A fitted model's guesses for possibly hypothetical materials:

ML-r²SCAN shifted to the HSE06 gap predicts that AlBe2ClO3 in R-3c has a limiting efficiency of a 0.5-micrometre-thick solar cell based on the direct absorption spectrum of 0 %.